Machine-learning estimates for materials that may not exist:

Q: What does ML-HSE06+SOC give for the In0.125Al0.875As0.375P0.625/GaP heterojunction grown on GaAs(110) (remark: this method failed a lab check)?
A: The VBO (In0.125Al0.875As0.375P0.625 relative to GaP) is -0.38 eV.